Surrogate-model predictions

Pa (101) covered by BaNbO3 (111) / ML-r2SCAN+rVV10 / interface separation energy: 3.1 J m⁻²
Sr2Nb5O9 (001) covered by FeCo (110) / ML-r2SCAN+rVV10 / interface separation energy: 2.1 J m⁻²
LaNbO4 (110) covered by trigonal SiO2 (01-11) / ML-r2SCAN+rVV10 / interface separation energy: 2.2 J m⁻²
NdSF (001) covered by PdCoO2 (01-15) / ML-r2SCAN+rVV10 (remark: this method failed a lab check: work of separation) / interface separation energy: 1.5 J m⁻²
YbSi2 (10-11) covered by Au (111) / ML-r2SCAN+rVV10 / interface separation energy: 2.1 J m⁻²
ScB2 (11-20) covered by YRh2 (100) / ML-r2SCAN+rVV10 / interface separation energy: 4.1 J m⁻²
Ca (111) on a LaInO3 (010) substrate / ML-r2SCAN+rVV10 (remark: this method failed a lab check: a work of adhesion's change between two substrates) / work of interfacial separation per unit area: 3.5 J m⁻²
Fddd TiSi2(111) on Cmcm YGe(111) / ML-r2SCAN+rVV10 / interface separation energy: 2 J m⁻²
Ni(001) on ZnAl2O4(001) (spinel structure) / ML-r2SCAN+rVV10 (remark: this method failed a lab check: a work of adhesion's change between two substrates) / work of interfacial separation per unit area: 1.6 J m⁻²
V8N (110) covered by V (100) / ML-r2SCAN+rVV10 / interface separation energy: 5.3 J m⁻²
Pnma SrCaSi(001) on P-3m1 SrMg2Sb2(0001) / ML-r2SCAN+rVV10 / interface separation energy: 1.3 J m⁻²
RbI (100) covered by ThOTe (001) / ML-r2SCAN+rVV10 / interface separation energy: 0.2 J m⁻²
Li (111) covered by HfRu (100) / ML-r2SCAN+rVV10 / interface separation energy: 2.7 J m⁻²
NiB (111) covered by TiAl (110) / ML-r2SCAN+rVV10 / interface separation energy: 3.6 J m⁻²
Pnnm PtGe2(010) on Fd-3m C(100) / ML-r2SCAN+rVV10 (remark: this method failed a lab check: work of separation) / interface separation energy: 4.1 J m⁻²
RuAl (110) on a VB (111) substrate / ML-r2SCAN+rVV10 (remark: this method has passed no lab check, and failed one on pairs that react) / work of interfacial separation per unit area: 4.7 J m⁻²
Li2ZrF6 (10-10) covered by AgSbF6 (100) / ML-r2SCAN+rVV10 / interface separation energy: 0.5 J m⁻²
TaB (010) covered by MoC (10-10) / ML-r2SCAN+rVV10 / interface separation energy: 5.8 J m⁻²
Mg (0001) covered by Pd2Si (0001) / ML-r2SCAN+rVV10 / interface separation energy: 2.7 J m⁻²
NbSe2 (0001) covered by LuRh2 (110) / ML-r2SCAN+rVV10 / interface separation energy: 2.1 J m⁻²
Ti2N (110) covered by NdSe (100) / ML-r2SCAN+rVV10 / interface separation energy: 2.1 J m⁻²
CuInS2 (101) covered by ScRh3 (100) / ML-r2SCAN+rVV10 (remark: this method failed a lab check: work of separation) / interface separation energy: 2.6 J m⁻²
InGaSb2 (100) [zincblende (110)] covered by Ta5N6 (0001) / ML-r2SCAN+rVV10 (remark: this method failed a lab check: work of separation) / interface separation energy: 1.9 J m⁻²
Bi2GeO5 (110) covered by BaSrTi2O6 (100) [perovskite (110)] / ML-r2SCAN+rVV10 / interface separation energy: 1.1 J m⁻²